Predictions of a model fitted to DFT for materials that may not exist (not calculations)

We ran ML-r2SCAN+rVV10, against HSE06's band edges on lead replacing cadmium (Pb(Cd)) in cesium magnesium cadmium telluride (Cs₂MgCd₂Te₄) (space group Ibam) and found that its ionisation energy of the defect's deepest level with respect to the closer band edge is 0.78 eV.

We ran ML-r2SCAN+rVV10, against HSE06's band edges on interstitial Co in Ag2GeTe2Se (space group P-4) and found that its ionisation energy of the defect's deepest level with respect to the closer band edge is 0.167 eV.

When N on P's site in Ba3P2O6 (space group R-3m) is calculated with ML-r2SCAN, against HSE06's band edges, the ionisation energy of the defect's deepest level with respect to the closer band edge is 1.37 eV.

We ran ML-r2SCAN, against HSE06's band edges on interstitial Cl in Sc3IrO6 (space group R-3) and found that its ionisation energy of the defect's deepest level with respect to the closer band edge is 1.23 eV.

When hydrogen at an interstitial site (Hᵢ) in Cd₂Ge₂AsP₃ (space group C2) is calculated with ML-r2SCAN, against HSE06's band edges, the ionisation energy of the defect's deepest level with respect to the closer band edge is 0.254 eV.

We ran ML-r2SCAN, against HSE06's band edges on antimony replacing sulfur (Sb(S)) in Ag₂Ga₂SeS₃ (space group C2) and found that its ionisation energy of the defect's deepest level with respect to the closer band edge is 0.83 eV.

When nitrogen replacing oxygen (N(O)) in lithium yttrium tungsten oxide (LiYW₂O₈) (space group P2/c) is calculated with ML-r2SCAN, against HSE06's band edges, the ionisation energy of the defect's deepest level with respect to the closer band edge is 2.07 eV.

When arsenic replacing selenium (As(Se)) in LiPb₃SiSe₄Br₃ (space group P6₃) is calculated with ML-r2SCAN, against HSE06's band edges, the ionisation energy of the defect's deepest level with respect to the closer band edge is 1.01 eV.

When silver at an interstitial site (Agᵢ) in praseodymium erbium oxide (Pr₃ErO₆) (space group R-3) is calculated with ML-r2SCAN, against HSE06's band edges (remark: 4f levels left out), the ionisation energy of the defect's deepest level with respect to the closer band edge is 1.34 eV.

When palladium replacing silver (Pd(Ag)) in cesium silver sulfide (CsAg₃S₂) (space group P-3m1) is calculated with ML-r2SCAN+rVV10, against HSE06's band edges, the ionisation energy of the defect's deepest level with respect to the closer band edge is 1.05 eV.

When platinum replacing boron (Pt(B)) in CuZnBeSi₄BN₈ (space group Pmn2₁) is calculated with ML-r2SCAN, against HSE06's band edges, the ionisation energy of the defect's deepest level with respect to the closer band edge is 1.92 eV.

When interstitial H in Ba3AlSb3 (space group Cmce) is calculated with ML-r2SCAN+rVV10, against HSE06's band edges, the ionisation energy of the defect's deepest level with respect to the closer band edge is 0.305 eV.

We ran ML-r2SCAN, against HSE06's band edges on lithium replacing barium (Li(Ba)) in barium zirconium oxide (Ba₂ZrO₄) (space group I4/mmm) and found that its ionisation energy of the defect's deepest level with respect to the closer band edge is 0.90 eV.

When hydrogen at an interstitial site (Hᵢ) in As₂Te₃ (space group C2/m) is calculated with ML-r2SCAN+rVV10, against HSE06's band edges, the ionisation energy of the defect's deepest level with respect to the closer band edge is 0.238 eV.

We ran ML-r2SCAN, against HSE06's band edges on phosphorus replacing oxygen (P(O)) in scandium niobium oxide (Sc₁₁Nb₃O₂₄) (space group P1) and found that its ionisation energy of the defect's deepest level with respect to the closer band edge is 1.82 eV.

When iridium replacing germanium (Ir(Ge)) in ZnGeAsP (space group Cc) is calculated with ML-r2SCAN, against HSE06's band edges, the ionisation energy of the defect's deepest level with respect to the closer band edge is 0.67 eV.